Crystal & Space group & System & Method & Remark & (+/0) donor level above the valence band [eV] \\
\hline
triclinic Be₂SeTe & P1̄ & F(Se) & ML-HSE06 hybrid DFT & further charges may be stable & 2.05 \\